Estimated by a model fitted to DFT

ML-predicted r²SCAN+rVV10 gives the La (111)/BaF2 (111) (fluorite structure) interface (remark: this method failed a lab check: a work of adhesion's change between two substrates) an ideal work of separation of 0.7 J/m².
ML-predicted r²SCAN+rVV10 predicts that TlBiS2 (10-14) with a LaPd3 (110) overlayer (remark: this method failed a lab check: work of separation) has an ideal work of separation of 1.73 J/m².